CuNb(CO3)2 in Pca21 was studied in ML-r2SCAN+U, where its me* equals 3 m0.
Within ML-HSE06 on a learned potential's paths, vacancy-mediated Sc self-diffusion in Sc2GeO4 in P3m1 (ion charge: 2, path: the easiest) is found to have an Em of 1.5 eV.
the AlxGa1−xP (x = 0.1875)/InxAl1−xP (x = 0.0625) heterojunction, (001) orientation, at the in-plane lattice constant of GaAs0.375P0.625 was studied in ML-HSE06 with spin–orbit coupling (remark: this method failed a lab check), where its VBO (first layer − the second layer) equals 0.5 eV.
Within ML-r2SCAN+rVV10, F-43m NiMnSb(110) on Immm CsS(010) (remark: this method failed a lab check) is found to have an ideal work of separation (W_sep) of 0.9 J/m².
a BaSiO3(001)/Na2S(111) junction was studied in ML-r2SCAN+rVV10 (remark: this method failed a lab check), where its ideal work of separation (W_sep) equals 0.6 J/m².
Na2BeSiS4 in P4/mnc was studied in ML-r2SCAN+rVV10, where its compression modulus equals 39 GPa.
Within ML-HSEsol, Rb2ZnSnS4 in I-42m (remark: without LO-TO splitting) is found to have a highest Γ-point phonon frequency of 365 cm⁻¹.
The (001) surface of AcC6N9 in Cmcm (from the bulk band edges) was studied in ML-DFT (r2SCAN), where its ionization potential (IP) equals 7.1 eV.
Within an ML model of a dielectric-dependent hybrid with spin–orbit coupling, the β-AlxIn1−xGaO3 (x = 0.75)/β-Al0.5In0.25Ga1.25O3 heterojunction, (010) orientation, at the in-plane lattice constant of β-Al0.25Ga1.75O3 (remark: this method failed a lab check) is found to have a CBO (second layer − the first layer) of -0.3 eV.
Within ML-r2SCAN+rVV10 with HSE06 band edges, R-3m CdCN2(01-12) on R-3m CuGaO2(01-12) is found to have a VBO (film − the substrate) of -0.6 eV.
Within ML-r2SCAN+rVV10 with HSE06 band edges, a film of Ni2Si(100) on MgO(100) (remark: this method failed a lab check) is found to have an n-type Schottky barrier of 3.1 eV.
Within ML-rev-vdW-DF2, Zn6Ni5Au3 in Pm-3m is found to have a formation enthalpy of -0.2 eV atom⁻¹.
ordered Cs0.5K0.5Cl in C2/c was studied in ML-r2SCAN+rVV10, where its effective mass of a hole (m*h) equals 5 m0.
KNiCu5AlAs2 in R3m was studied in ML-DFT (r2SCAN), where its formation enthalpy equals -0.2 eV atom⁻¹.
Vacancy-mediated S self-diffusion in Tb3InS6 in Pnnm (ion charge: -2, path: the easiest) was studied in ML-HSE06 on a learned potential's paths, where its Em equals 0.8 eV.
Within ML-r2SCAN with HSE06 band edges, antisite S on the Si sublattice in In2SiS3 in Cc (remark: further charges may be stable) is found to have a charge-state transition level (0/-) referenced to the VBM of 0.5 eV.